Properties predicted by machine learning for materials that may not exist (not first-principles results):

With ML-r2SCAN, we obtain for orthorhombic Zr₂Al₃Zn₅FeCu₅ in #59 a reflectance at the dip of 49 %.
Calculations on orthorhombic La₂Cu₄GeAs₃ in #47 with ML-r2SCAN yield a reflectance at the dip of 46 %.
With ML-r2SCAN, we obtain for monoclinic PtSe₄Bi in #12 a reflectance at the dip of 45 %.
Calculations on hexagonal Hf₃W₂Zn₃ in #189 with ML-r2SCAN yield a reflectance at the dip of 50 %.
With ML-r2SCAN, we obtain for Ta3Ni2 in I4/mmm a reflectance at the dip of 51 %.
Calculations on tetragonal IrPb₂ in #140 with ML-r2SCAN yield a reflectance at the dip of 52 %.
Calculations on TaZn2In2Ru2 in P-6m2 with ML-r2SCAN yield a reflectance at the dip of 48 %.
Calculations on Y2AuGa7 in P-4m2 with ML-r2SCAN yield a reflectance at the dip of 60 %.